At the ML-r2SCAN level, Li10Sm3Mg4Nb3O21 in Pbca shows an electron effective mass of 3.2 mₑ. According to ML-r2SCAN, Sn₃GeSe₄ in Pmc2₁ has an electron effective mass of 0.30 mₑ. At the ML-r²SCAN+U level, K₆Cu₂NiF₁₂ in R3̄m shows an electron effective mass of 8.2 mₑ. According to ML-r2SCAN, Cs₂BaAgF₅ in C2 has an electron effective mass of 0.63 mₑ. At the ML-r2SCAN level, CsSr₂RuO₅ in Immm shows an electron effective mass of 4.0 mₑ. At the ML-r²SCAN+rVV10 level, Cs₄VCuSb₂IBr₁₃ in C2/m shows an electron effective mass of 1.25 mₑ. At the ML-r2SCAN level, Sr₄YNp₃O₁₂ in C2/m shows an electron effective mass of 11.0 mₑ. According to ML-r2SCAN, CsHf2(AsO4)3 in R-3c has an electron effective mass of 0.54 mₑ. At the ML-r²SCAN+rVV10 level, RbCaInCl₆ in P312 shows an electron effective mass of 0.94 mₑ. At the ML-r²SCAN+rVV10 level, MgAl₂Se₄ in R3̄m shows an electron effective mass of 0.230 mₑ. According to ML-r²SCAN+rVV10, Ba₃SrCa₄Ag₅Bi₃As₂ in I4̄ has an electron effective mass of 0.31 mₑ. According to ML-r²SCAN+U, CsTl₂V₃F₁₂ in R3̄m has an electron effective mass of 8.3 mₑ. At the ML-r²SCAN+U level, yttrium titanium tantalate in P3̄1c shows an electron effective mass of 5.3 mₑ. At the ML-r²SCAN+rVV10 level, Ba₂SrCaTe₄ in P2/m shows an electron effective mass of 0.39 mₑ. At the ML-r²SCAN+U level, ZrFeNi₈O₁₂ in P1 shows an electron effective mass of 6.8 mₑ. According to ML-r²SCAN, without spin-orbit coupling, over all directions, MgCaO2 in Pna21 has an electron effective mass of 0.44 mₑ. According to ML-r²SCAN+rVV10, ScS₂I₂ in C2/m has an electron effective mass of 3.5 mₑ. At the ML-r2SCAN level, NiScAlO₄ in Imma shows an electron effective mass of 1.80 mₑ. At the ML-r2SCAN level, Ag₂Ga₂SeS₃ in C2 shows an electron effective mass of 0.171 mₑ. At the ML-r²SCAN+rVV10 level, BeZn₄O₄S in Imm2 shows an electron effective mass of 0.28 mₑ. At the ML-r2SCAN level, Sr₂YNpO₆ in P2₁/c shows an electron effective mass of 21.0 mₑ. At the ML-r2SCAN level, NaLiSi4N6 in P-1 shows an electron effective mass of 0.47 mₑ. At the ML-r2SCAN level, Mn₂InMo₃Se₈ in R3̄m shows an electron effective mass of 0.67 mₑ. At the ML-r2SCAN level, Rb₂Na₃AuO₄ in C2/m shows an electron effective mass of 1.40 mₑ.